A fitted model's guesses for materials that may not exist.

Calculations on a SrTiO₃/La₀.₅Bi₀.₅Al₀.₂₅Sc₀.₇₅O₃ heterostructure on a (001) LaBiO₃ substrate with an ML model of a dielectric-dependent hybrid+SOC (remark: this method failed a lab check) yield a conduction band discontinuity ΔE_c (positive if higher in La₀.₅Bi₀.₅Al₀.₂₅Sc₀.₇₅O₃) of 0.8 eV.

With an ML model of a dielectric-dependent hybrid+SOC, we obtain for β-AlGaO3/β-Al0.75In0.25GaO3 on β-Al0.5Ga1.5O3(−201) (remark: this method failed a lab check) a conduction band discontinuity ΔE_c (positive if higher in β-Al₀.₇₅In₀.₂₅GaO₃) of -0.4 eV.

With an ML model of a dielectric-dependent hybrid+SOC, we obtain for a Sr₀.₅Pb₀.₅Sn₀.₅Ti₀.₅O₃/PbTiO₃ heterostructure on a (001) NaTaO₃ substrate (remark: this method failed a lab check) a conduction band discontinuity ΔE_c (positive if higher in PbTiO₃) of -1.1 eV.

Calculations on a β-(In₀.₁₂₅Ga₀.₈₇₅)₂O₃/β-AlGaO₃ heterostructure on a (001) β-Al₀.₅Ga₁.₅O₃ substrate with an ML model of a dielectric-dependent hybrid+SOC (remark: this method failed a lab check) yield a conduction band discontinuity ΔE_c (positive if higher in β-AlGaO₃) of 1.1 eV.

Calculations on CaTi0.5Ge0.5O3/CaHf0.5Ti0.5O3 on SrTiO3(001) with an ML model of a dielectric-dependent hybrid+SOC (remark: this method failed a lab check) yield a conduction band discontinuity ΔE_c (positive if higher in CaHf₀.₅Ti₀.₅O₃) of 0.0 eV.

Calculations on β-Al0.5In0.5GaO3/β-In0.25Ga1.75O3 on β-Al1.5Ga0.5O3(−201) with an ML model of a dielectric-dependent hybrid+SOC (remark: this method failed a lab check) yield a conduction band discontinuity ΔE_c (positive if higher in β-In₀.₂₅Ga₁.₇₅O₃) of -0.1 eV.

Calculations on a β-Al₀.₂₅In₀.₂₅Ga₁.₅O₃/β-(Al₀.₆₂₅Ga₀.₃₇₅)₂O₃ heterostructure on a (001) β-Ga₂O₃ substrate with an ML model of a dielectric-dependent hybrid+SOC (remark: this method failed a lab check) yield a conduction band discontinuity ΔE_c (positive if higher in β-Al₁.₂₅Ga₀.₇₅O₃) of 1.1 eV.

With an ML model of a dielectric-dependent hybrid+SOC, we obtain for a PbZrO₃/LaScO₃ heterostructure on a (001) BaHf₀.₂₅Ge₀.₇₅O₃ substrate (remark: this method failed a lab check) a conduction band discontinuity ΔE_c (positive if higher in LaScO₃) of 2.2 eV.

Calculations on β-Al1.5Ga0.5O3/β-AlIn0.25Ga0.75O3 on β-Ga2O3(−201) with an ML model of a dielectric-dependent hybrid+SOC (remark: this method failed a lab check) yield a conduction band discontinuity ΔE_c (positive if higher in β-AlIn₀.₂₅Ga₀.₇₅O₃) of -0.6 eV.

Calculations on β-AlIn0.25Ga0.75O3/β-Al0.75In0.5Ga0.75O3 on β-Al0.5Ga1.5O3(010) with an ML model of a dielectric-dependent hybrid+SOC (remark: this method failed a lab check) yield a conduction band discontinuity ΔE_c (positive if higher in β-Al₀.₇₅In₀.₅Ga₀.₇₅O₃) of -0.7 eV.

Calculations on a β-(Al₀.₇₅In₀.₂₅)₂O₃/β-Al₁.₂₅In₀.₅Ga₀.₂₅O₃ heterostructure on a (010) β-Al₀.₅Ga₁.₅O₃ substrate with an ML model of a dielectric-dependent hybrid+SOC (remark: this method failed a lab check) yield a conduction band discontinuity ΔE_c (positive if higher in β-Al₁.₂₅In₀.₅Ga₀.₂₅O₃) of -0.4 eV.

With an ML model of a dielectric-dependent hybrid+SOC, we obtain for a LaScO₃/BiIn₀.₂₅Lu₀.₇₅O₃ heterostructure on a (001) BaSnO₃ substrate (remark: this method failed a lab check) a conduction band discontinuity ΔE_c (positive if higher in BiIn₀.₂₅Lu₀.₇₅O₃) of -1.5 eV.